# A fitted model's guesses for materials that may not exist (not calculations)

BaSiOF4 [#57] was studied in ML-r2SCAN, where its vibrational free energy F_vib at T = 200 K equals 53.6 meV atom⁻¹.
CaGaAlO4 [Cmcm] was studied in ML-r2SCAN+U, where its vibrational free energy F_vib at T = 200 K equals 66.2 meV atom⁻¹.
Within ML-r2SCAN+U, MnZn9Cu4RuS6O9 [#139] is found to have a vibrational free energy F_vib at T = 200 K of 30.8 meV atom⁻¹.
Within ML-r2SCAN, TiSnO4 [#14] is found to have a vibrational free energy F_vib at T = 200 K of 61.8 meV atom⁻¹.
Within ML-r2SCAN, YCoC2 [#9] is found to have a vibrational free energy F_vib at T = 200 K of 66.9 meV atom⁻¹.
Within ML-r2SCAN, Ca9UTa3Al9Ge6O45 [P321] is found to have a vibrational free energy F_vib at T = 200 K of 65.3 meV atom⁻¹.
Ca2InAlSeS3 [#1] was studied in ML-r2SCAN, where its vibrational free energy F_vib at T = 200 K equals 9.0 meV atom⁻¹.
Within ML-r2SCAN+U, SrCaFe2O5 [#5] is found to have a vibrational free energy F_vib at T = 200 K of 46.1 meV atom⁻¹.